Approximate values from a learned model for possibly hypothetical materials (not calculations):

crystal  space group  theory  polaron binding energy for holes [meV]
CaSO3  Pnma  ML-r²SCAN  320
strontium tantalum niobium oxide SrTa2Nb2O11  R3  ML-r²SCAN  407
Er2OSe2  P2_1/c  ML-r²SCAN  63
Mg2CaAl2As4  C2/m  ML-r2SCAN+rVV10 and r2SCAN  23.2
silver zinc lutetium selenide AgZnLuSe3  Cm  ML-r2SCAN+rVV10 and r2SCAN  30
Ti3VHPb2O11  I-4  ML-r2SCAN+rVV10 and r2SCAN  238
LaAlGa2SiO8  P-1  ML-r²SCAN  436
Sr2P7I  P21/m  ML-r2SCAN+rVV10 and r2SCAN  32
yttrium indium tungsten oxide YInWO6  P-6m2  ML-r²SCAN  341
Mg3Sc2Ga2TeSe11  P21  ML-r2SCAN+rVV10 and r2SCAN  45
thallium tin sulfide Tl2Sn2S3  C2/c  ML-r2SCAN+rVV10 and r2SCAN  38
indium tungsten oxide In2WO6  P4_2/mnm  ML-r²SCAN  240
silver cadmium titanium telluride Ag2CdTiTe4  I-42m  ML-r2SCAN+rVV10 and r2SCAN  8.0
BaAg2GeSe2O2  C2  ML-r2SCAN+rVV10 and r2SCAN  48
cesium zinc scandium selenide CsZnScSe3  Cmcm  ML-r2SCAN+rVV10 and r2SCAN  49
CaY2Sc2Te5O2  P-1  ML-r2SCAN+rVV10 and r2SCAN  32
TcSnAt6  P-31c  ML-r2SCAN+rVV10 and r2SCAN  17.8
scandium niobium oxide ScNbO4  P2/c  ML-r²SCAN  310
lutetium beryllium oxide Lu4Be3O9  P2_1/c  ML-r²SCAN  369
W2MoS4Se2  P3m1  ML-r2SCAN+rVV10 and r2SCAN  0.65
Tb4Mg2SnSe10  P63  ML-r2SCAN+rVV10 and r2SCAN  39
SrHfAs2O8  C2/m  ML-r²SCAN  347
Ca3Cd3Te4S2  Pnma  ML-r2SCAN+rVV10 and r2SCAN  35
Na2Sn3Se3S4  P3m1  ML-r2SCAN+rVV10 and r2SCAN  63